Rb₃AlP₂ (space group C2/c), neutral vacancy on the P sublattice (V(P)), under phosphorus-rich conditions by ML-r2SCAN+rVV10 -> energy of formation 3.10 eV
LiBa₂SbTe (space group P6₃/mmc), neutral vacancy on the Te sublattice (V(Te)), under tellurium-rich conditions by ML-r2SCAN+rVV10 -> energy of formation 4.60 eV
Ni₇InGe₈ (space group P1̄), neutral vacancy on the In sublattice (V(In)), under indium-rich conditions by ML-r2SCAN -> energy of formation 1.36 eV
Sr₂Ti₂Co₂SbOF₄ (space group P3), neutral vacancy on the Ti sublattice (V(Ti)), under titanium-rich conditions by ML-r2SCAN -> energy of formation 2.35 eV
RbHClF7 (space group P-1), neutral F vacancy, F-rich by ML-r2SCAN -> energy of formation 1.82 eV
Mg₂P₂Se₆ (space group R3̄), neutral vacancy on the P sublattice (V(P)), under phosphorus-rich conditions by ML-r2SCAN -> energy of formation 2.82 eV
CsTb₂Ag₃Te₅ (space group Cmcm), neutral vacancy on the Te sublattice (V(Te)), under tellurium-rich conditions by ML-r2SCAN+rVV10 -> energy of formation 2.25 eV
CaBeS₂ (space group I4̄2d), neutral vacancy on the S sublattice (V(S)), under sulfur-rich conditions by ML-r2SCAN -> energy of formation 4.63 eV
Ni₂CoSb (space group P4/mmm), neutral vacancy on the Ni sublattice (V(Ni)), under nickel-rich conditions by ML-r2SCAN -> energy of formation 0.38 eV
TbTaO₄ (space group C2/c), neutral vacancy on the O sublattice (V(O)), under oxygen-rich conditions by ML-r2SCAN -> energy of formation 6.41 eV
Zr₄TiZn₃ (space group P4/mmm), neutral vacancy on the Zn sublattice (V(Zn)), under zinc-rich conditions by ML-r2SCAN -> energy of formation 1.98 eV
TiGe₄O₁₀ (space group P1̄), neutral vacancy on the Ge sublattice (V(Ge)), under germanium-rich conditions by ML-r2SCAN -> energy of formation 10.38 eV
CaNiP₂O₇ (space group P2₁/c), neutral vacancy on the Ca sublattice (V(Ca)), under calcium-rich conditions by ML-r2SCAN+U -> energy of formation 11.57 eV
Sc₃In₅O₁₂ (space group Ia3̄d), neutral vacancy on the O sublattice (V(O)), under oxygen-rich conditions by ML-r2SCAN -> energy of formation 3.22 eV
Sr₂YNiPO₃ (space group P4/nmm), neutral vacancy on the Sr sublattice (V(Sr)), under strontium-rich conditions by ML-r2SCAN -> energy of formation 4.19 eV
TiNb₃P₆ (space group P2₁/m), neutral vacancy on the P sublattice (V(P)), under phosphorus-rich conditions by ML-r2SCAN -> energy of formation 1.46 eV
Ta₁₀Ti₃V₁₀W₁₅Au₂ (space group I4/mmm), neutral vacancy on the W sublattice (v(W)), under tungsten-rich conditions by ML-r2SCAN -> energy of formation 2.70 eV
CuNiS₂ (space group P4₂/mmc), neutral vacancy on the S sublattice (V(S)), under sulfur-rich conditions by ML-r2SCAN -> energy of formation 2.28 eV
ZnY3P2 (space group I4mm), neutral Y vacancy, Y-rich by ML-r2SCAN -> energy of formation 3.24 eV
Ba(BF₄)(AsF₆) (space group P6̄2m), neutral vacancy on the Ba sublattice (V(Ba)), under barium-rich conditions by ML-r2SCAN -> energy of formation 16.40 eV
Mn₂ZrO₆ (space group P4₂/mnm), neutral vacancy on the O sublattice (V(O)), under oxygen-rich conditions by ML-r2SCAN -> energy of formation 2.72 eV
NbW₁₁N₁₃ (space group R3̄m), neutral vacancy on the N sublattice (V(N)), under nitrogen-rich conditions by ML-r2SCAN -> energy of formation 1.24 eV
Na₆Mg₄Ge₃Te₁₃ (space group Iba2), neutral vacancy on the Te sublattice (V(Te)), under tellurium-rich conditions by ML-r2SCAN -> energy of formation 1.00 eV
PNi13 (space group P-6m2), neutral Ni vacancy, Ni-rich by ML-r2SCAN -> energy of formation 0.74 eV